{"compound": "YBi5O9", "space_group": "#148", "method": "ML-r2SCAN + SOC", "valence-band spin splitting [meV]": 0.00}
{"compound": "CsCaScF6", "space_group": "#56", "method": "ML-r2SCAN + SOC", "valence-band spin splitting [meV]": 0.00}
{"compound": "KRbB2F8", "space_group": "#44", "method": "ML-r2SCAN + SOC", "valence-band spin splitting [meV]": 0.68}
{"compound": "C28H24N2O4S4", "space_group": "#2", "method": "ML-r2SCAN + SOC", "valence-band spin splitting [meV]": 0.00}
{"compound": "Ca28Sc2Sn7Te3S35", "space_group": "#2", "method": "ML-r2SCAN + SOC", "valence-band spin splitting [meV]": 0.00}
{"compound": "Na2MgCl4", "space_group": "#74", "method": "ML-r2SCAN + SOC", "valence-band spin splitting [meV]": 0.00}
{"compound": "K2Cs2HgP2", "space_group": "#2", "method": "ML-r2SCAN + SOC", "valence-band spin splitting [meV]": 0.00}
{"compound": "ClI", "space_group": "#63", "method": "ML-r2SCAN + SOC", "valence-band spin splitting [meV]": 0.00}
{"compound": "LiTl2RbTe2", "space_group": "#72", "method": "ML-r2SCAN + SOC", "valence-band spin splitting [meV]": 0.00}
{"compound": "K2Ga2As2O", "space_group": "#12", "method": "ML-r2SCAN + SOC", "valence-band spin splitting [meV]": 0.00}
{"compound": "Ba3PdAs4", "space_group": "Pnma", "method": "ML-r2SCAN + SOC", "valence-band spin splitting [meV]": 0.00}
{"compound": "Tl6PdAu3I15Br2", "space_group": "#1", "method": "ML-r2SCAN + SOC", "valence-band spin splitting [meV]": 12.98}
{"compound": "FrCsYF5", "space_group": "Fmm2", "method": "ML-r2SCAN + SOC", "valence-band spin splitting [meV]": 3.59}
{"compound": "C5Rb13N3O5", "space_group": "P21", "method": "ML-r2SCAN + SOC", "valence-band spin splitting [meV]": 0.04}
{"compound": "Au2B2Se3Te", "space_group": "#5", "method": "ML-r2SCAN + SOC", "valence-band spin splitting [meV]": 62.82}
{"compound": "LiZrON", "space_group": "#29", "method": "ML-r2SCAN + SOC", "valence-band spin splitting [meV]": 0.42}
{"compound": "OBrF", "space_group": "#89", "method": "ML-r2SCAN + SOC", "valence-band spin splitting [meV]": 2.87}
{"compound": "Gd5Y4TiAsO18", "space_group": "#163", "method": "ML-r2SCAN + SOC", "valence-band spin splitting [meV]": 0.00}
{"compound": "Bi2N2Se3", "space_group": "P-1", "method": "ML-r2SCAN + SOC", "valence-band spin splitting [meV]": 0.00}
{"compound": "LaAg3S3", "space_group": "#148", "method": "ML-r2SCAN + SOC", "valence-band spin splitting [meV]": 0.00}
{"compound": "Cu2Ga2TeSe3", "space_group": "#5", "method": "ML-r2SCAN + SOC", "valence-band spin splitting [meV]": 1.89}
{"compound": "Ba3Ga15As2N19", "space_group": "#2", "method": "ML-r2SCAN + SOC", "valence-band spin splitting [meV]": 0.00}
{"compound": "KMgAlH6", "space_group": "#74", "method": "ML-r2SCAN + SOC", "valence-band spin splitting [meV]": 0.00}
{"compound": "Zn(IO3)(OH)", "space_group": "#9", "method": "ML-r2SCAN + SOC", "valence-band spin splitting [meV]": 15.45}
{"compound": "Rb2NaVO4", "space_group": "Cmc21", "method": "ML-r2SCAN + SOC", "valence-band spin splitting [meV]": 0.01}
{"compound": "RbLiTlI3", "space_group": "#11", "method": "ML-r2SCAN + SOC", "valence-band spin splitting [meV]": 0.00}
{"compound": "C18H28N2O2", "space_group": "P-1", "method": "ML-r2SCAN + SOC", "valence-band spin splitting [meV]": 0.00}
{"compound": "C10H8MnO11Zn", "space_group": "#13", "method": "ML-r2SCAN + SOC", "valence-band spin splitting [meV]": 0.00}
{"compound": "Y7CoCl12", "space_group": "#148", "method": "ML-r2SCAN + SOC", "valence-band spin splitting [meV]": 0.00}
{"compound": "Cd3BiGaO6", "space_group": "#14", "method": "ML-r2SCAN + SOC", "valence-band spin splitting [meV]": 0.00}
{"compound": "Sr2MnTaO6", "space_group": "C2/m", "method": "ML-r2SCAN + SOC", "valence-band spin splitting [meV]": 0.00}
{"compound": "RbKLi6Si2O8", "space_group": "#12", "method": "ML-r2SCAN + SOC", "valence-band spin splitting [meV]": 0.00}